Surrogate-model predictions for possibly hypothetical materials:

Crystal & Symmetry & Method & Result \\
\hline
TlIn$_{2}$I$_{3}$ & P$\bar{3}$m1 & ML-r²SCAN & electronic contribution to the dielectric constant from r2SCAN 7.1 \\
SrCu$_{4}$O$_{3}$ & Pbcn & ML-HSE06 & optical dielectric constant 4.9 \\
NbVCl$_{6}$ & P4/mmm & ML-HSE06 & optical dielectric constant 4.0 \\
TiGeO4 & P21/c & ML-HSE06 & optical dielectric constant 5.1 \\